According to ML-r²SCAN, a crystalline MgMo electrode on ZrO₂, with 2 O/nm² at the interface (remark: a learned potential made the glass; this method failed a lab check) has an EWF of 3.6 eV.
According to ML-HSE06 with spin–orbit coupling, an InGaAs (In content 56.25%)/InP heterostructure (substrate: GaAs(001)) (remark: this method failed a lab check) has a conduction band step from In₀.₅₆₂₅Ga₀.₄₃₇₅As to InP of 0.3 eV.
At the ML-r2SCAN+rVV10 level, Sr2Hf5Zn3B10O30 (R-3) shows a mh* of 6 m₀.
According to ML-HSE06 with spin–orbit coupling, an InAlAs (In content 50%)/In₀.₆₂₅Ga₀.₃₇₅As₀.₅₆₂₅Sb₀.₄₃₇₅ heterostructure (substrate: GaSb(001)) (remark: this method failed a lab check) has a conduction band step from In₀.₅Al₀.₅As to In₀.₆₂₅Ga₀.₃₇₅As₀.₅₆₂₅Sb₀.₄₃₇₅ of -0.3 eV.
At the ML-r2SCAN+rVV10 level, melt-quenched amorphous InZnGaZrOx (In:Zn:Ga:Zr = 43:32:19:6) (remark: a learned potential made the glass) shows a formation energy per atom (E_form) of -1.9 eV atom⁻¹.
At the ML-r2SCAN+rVV10 level, TiAl(101) on MgF2(100) (rutile structure) (remark: this method failed a lab check) shows a work of separation of 0.5 J/m^2.
At the ML-r2SCAN with hybrid band edges level, a film of Al₀.₈Ba₀.₂O₀.₈₅N₀.₃₇ on 4H-SiC (remark: a learned potential made the glass; this method failed a lab check) shows a conduction-edge offset (Al₀.₈Ba₀.₂O₀.₈₅N₀.₃₇ relative to 4H-SiC) of 0.6 eV.
At the ML-HSE06 level, Al_Sn in Ga4 O7 Sn1 (Pmn2₁, no. 31) (remark: further charges may be stable) shows a (+/0) charge transition level above the VBM of 2.9 eV.
According to ML-r2SCAN+rVV10 with HSE06 band edges, Pnma SrZrO3(001) on Fd-3m Ge(110) has a valence band step from Ge to SrZrO₃ of -4.3 eV.
According to ML-r²SCAN, Al2 As2 Eu1 O7(02-21) surface (R32, no. 155) has an ionization potential of 3.4 eV.
At the ML-r2SCAN+rVV10 level, hexagonal MoC(10-11)/cubic Dy₂O₃(110) (remark: this method failed a lab check) shows a work of separation of 1.8 J/m^2.
According to ML-r2SCAN+rVV10 with HSE06 band edges, the TiAl(101)–WO₃(001) interface has a barrier height ΦBn of 0.0 eV.
At the ML-r²SCAN level, Au2 Pt1 Sn7 (P3m1, no. 156) shows an estimated energy band gap of 0.0 eV.
According to ML-r²SCAN, Ir8 K1 Na1 Pt8 Sr3 (I4mm, no. 107) has a K0 of 116 GPa.
According to ML-r²SCAN, Ca1 Ti2 Zr1 (P4/mmm, no. 123) has a ΔHf of 0.2 eV atom⁻¹.
At the ML-r²SCAN level, a neutral N vacancy in Hf7Nb2N9 (Fm-3m) (N-rich) shows a ΔEf of 0.5 eV.
At the ML-r²SCAN level, Na1 Pt9 Zn3(001) surface (C2/m, no. 12) shows a ΔE_OH* (r2SCAN) of 0.0 eV.
At the ML-r2SCAN+rVV10 with HSE06 band edges level, a trigonal AgScSe₂(10-12)/tetragonal BaWO₄(101) heterostructure shows a valence band step from BaWO₄ to AgScSe₂ of 3.6 eV.
At the ML-r²SCAN level, Ba2 Ge4 Pd1 Pt3 (P-4m2, no. 115) shows a plasma frequency of 4.2 eV.
According to ML-r2SCAN with HSE06 band edges, diamond(001) covered by YAg (remark: this method failed a lab check) has a barrier height ΦBn of 4.5 eV.
According to ML-r²SCAN, Cl1 O1 Rh1(10-10) surface (P6₃mc, no. 186) has an ionization potential of 6.1 eV.
According to ML-r²SCAN, In2 Na3 S6 Y1 (C2/m, no. 12) has an electronic dielectric permittivity εel (r2SCAN meta-GGA) of 5.3.
According to ML-HSE06, Na3WO3F3 (R3) has an electronic part of the relative permittivity (εel) of 2.4.
At the ML-r²SCAN level, C4 N8 Nb1 Sc2 Th1 (P4/mmm, no. 123) shows an estimated energy band gap of 0.0 eV.